Surrogate-model predictions for real and hypothetical materials (not first-principles results):

AlCo₃Ti₂ [Cmmm] was studied in ML-DFT-r2SCAN, where its predicted Eg equals 0.00 eV. Within ML-DFT-r2SCAN, GaBi₂Ba [P4/nmm] is found to have a predicted Eg of 0.00 eV. Zn₂NiMg₂ [Ibam] was studied in ML-DFT-r2SCAN, where its predicted Eg equals 0.00 eV. Within ML-DFT-r2SCAN, Ag2Zn2Mn3 [Pnna] is found to have a predicted Eg of 0.00 eV. Within ML-DFT-r2SCAN, Ga₁₂Cu₃Ge [P4/mmm] is found to have a predicted Eg of 0.00 eV. ZnNi₂Ti₂ [P4/mbm] was studied in ML-DFT-r2SCAN, where its predicted Eg equals 0.00 eV. LaCs₃Sb₂O₈ [P-3m1] was studied in ML-DFT-r2SCAN, where its predicted Eg equals 3.94 eV. Within ML-DFT-r2SCAN, LuSrSb₆ [P4/mmm] is found to have a predicted Eg of 0.00 eV.